Crystal & Space group & Functional & Single-crystal elastic constant C44 [GPa] \\
\hline
PrFeCo$_{4}$ & P$\bar{6}$m2, #187 & ML-r2SCAN meta-GGA & 47.0 \\
PrNiZn & P$\bar{6}$2m, #189 & ML-r2SCAN meta-GGA & 37.4 \\